Estimates, from a fitted model

Columns: ML-estimated thermal conductivity [W/(m K)]; ML-estimated Debye temperature θ_D [K]
Cd0.6Hg0.4Te | 1.03 147
CuCr1.82Sn0.18S4 | 2.00 332
AgAu2 | 264 186
TlTmTe2 | 0.96 156
barium zirconium selenide [P31c] | 0.76 219
Cs3As3PdS7 | 0.84 152
Ba3InSb3 | 0.77 173
Mg3Al2Ge3O12 | 4.30 665
KCl0.01I0.99 | 2.29 130
Te1.007S1.7O0.3 | 1.17 168
Ca4SbPO | 1.78 366
SrGa2As2 | 4.14 292
Cs3LaEr2Cl12 | 0.70 166
Tl9BiSe6 | 0.368 118
As3Mn | 4.17 318
Fe2S0.4O2.6 | 3.37 426